Estimates, from a fitted model

# ML-estimated lattice constant a [ångströms]; ML-estimated atomic volume [Å³ per atom]; ML-estimated Debye temperature [K]
P2 Rb4 Zn1 (R-3m): 5.82, 38.0, 161
CdGaAu (P-62m): 7.5, 18.42, 191
Ir0.84Os0.09Ru0.06Pt0.01 (Fm-3m): 5.37, 14.17, 398
As4 Ca3 Ga1 Pd3 (P6_3mc): 8.6, 20.3, 268
TiIn0.08N0.92 (Fm-3m): 5.03, 10.29, 747
CsSrTlF6 (Fd-3m): 8.8, 18.87, 190
O1 Ru3 Sm1 (Pm-3m): 4.23, 14.60, 321
InAs0.01P0.99 (F-43m): 5.95, 25.3, 301
ScCo4AgTe8 (F-43m): 10.4, 22.6, 225
Co5 Sn3 Zn1 (P6_3/mcm): 6.05, 14.75, 342
Cr1 S10 Sb5 (I4/mcm): 7.0, 23.1, 227
As1 Sr1 (Pm-3m): 7.3, 30.6, 252
F1 Ge2 In1 K2 O6 (P4_2/mnm): 9.2, 15.22, 362
Lu0.1Er0.9VO4 (I41/amd): 7.2, 13.12, 420
AgAs0.9Sb0.1S2 (Fm-3m): 7.5, 21.4, 187
Cu3 Dy1 Ge2 (P6/mmm): 5.09, 15.87, 328